Learned estimates of DFT results for materials that may not exist

tetragonal LaZrTaRh2 (space group I-4m2) by ML-r2SCAN → volume-normalised absorption cross-section of a small spherical particle in water over 700–1350 nm 5.29 μm²/μm³
hexagonal Sc3PtIn3Sn2 (space group P-62m) by ML-r2SCAN → volume-normalised absorption cross-section of a small spherical particle in water over 700–1350 nm 4.50 μm²/μm³
triclinic Zr3PdAu2In3 (space group P1) by ML-r2SCAN → volume-normalised absorption cross-section of a small spherical particle in water over 700–1350 nm 4.28 μm²/μm³
orthorhombic GaCuAu (space group Amm2) by ML-r2SCAN → volume-normalised absorption cross-section of a small spherical particle in water over 700–1350 nm 3.14 μm²/μm³
BaMgIrGa2 (space group R3m) by ML-r2SCAN → volume-normalised absorption cross-section of a small spherical particle in water over 700–1350 nm 6.74 μm²/μm³
Ca2Au4In3Si (space group P-4m2) by ML-r2SCAN → volume-normalised absorption cross-section of a small spherical particle in water over 700–1350 nm 4.05 μm²/μm³
orthorhombic WIn4Ag (space group Pmmm) by ML-r2SCAN → volume-normalised absorption cross-section of a small spherical particle in water over 700–1350 nm 4.33 μm²/μm³
tetragonal LaPt2GaGe (space group P4/nmm) by ML-r2SCAN → volume-normalised absorption cross-section of a small spherical particle in water over 700–1350 nm 6.84 μm²/μm³
Al4Rh2GaSi (space group P-6m2) by ML-r2SCAN → volume-normalised absorption cross-section of a small spherical particle in water over 700–1350 nm 5.54 μm²/μm³
tetragonal Ti2PdPt (space group P4/mmm) by ML-r2SCAN → volume-normalised absorption cross-section of a small spherical particle in water over 700–1350 nm 4.56 μm²/μm³
orthorhombic TiV2P (space group Cmcm) by ML-r2SCAN → volume-normalised absorption cross-section of a small spherical particle in water over 700–1350 nm 4.30 μm²/μm³
tetragonal La2SnIr (space group P4/mmm) by ML-r2SCAN+rVV10 → volume-normalised absorption cross-section of a small spherical particle in water over 700–1350 nm 5.27 μm²/μm³
tetragonal SrMg2Pd2 (space group I4/mmm) by ML-r2SCAN → volume-normalised absorption cross-section of a small spherical particle in water over 700–1350 nm 4.78 μm²/μm³
trigonal Cr3PtIn2Te6 (space group P-3m1) by ML-r2SCAN+rVV10 → volume-normalised absorption cross-section of a small spherical particle in water over 700–1350 nm 5.60 μm²/μm³
hexagonal Pt2Ge3 (space group P63/mmc) by ML-r2SCAN → volume-normalised absorption cross-section of a small spherical particle in water over 700–1350 nm 4.87 μm²/μm³
tetragonal Co12BiSbOs24 (space group P4/nmm) by ML-r2SCAN → volume-normalised absorption cross-section of a small spherical particle in water over 700–1350 nm 2.63 μm²/μm³
V5Al3 (space group I4/mmm) by ML-r2SCAN → volume-normalised absorption cross-section of a small spherical particle in water over 700–1350 nm 4.20 μm²/μm³
monoclinic Ca2InSb3 (space group C2/c) by ML-r2SCAN+rVV10 → volume-normalised absorption cross-section of a small spherical particle in water over 700–1350 nm 4.89 μm²/μm³
tetragonal Mn2FeSiN (space group P4/mmm) by ML-r2SCAN → volume-normalised absorption cross-section of a small spherical particle in water over 700–1350 nm 5.31 μm²/μm³
monoclinic Pt2InZr6 (space group C2/m) by ML-r2SCAN → volume-normalised absorption cross-section of a small spherical particle in water over 700–1350 nm 4.39 μm²/μm³
Ba5Y4Al5Co6Si13 (space group C2/m) by ML-r2SCAN → volume-normalised absorption cross-section of a small spherical particle in water over 700–1350 nm 5.67 μm²/μm³
cubic Hf6AuSi (space group Pm-3) by ML-r2SCAN → volume-normalised absorption cross-section of a small spherical particle in water over 700–1350 nm 3.15 μm²/μm³
monoclinic Li9CaMg3 (space group C2/m) by ML-r2SCAN → volume-normalised absorption cross-section of a small spherical particle in water over 700–1350 nm 1.82 μm²/μm³
tetragonal GeInTi2Te (space group P4/mmm) by ML-r2SCAN+rVV10 → volume-normalised absorption cross-section of a small spherical particle in water over 700–1350 nm 4.71 μm²/μm³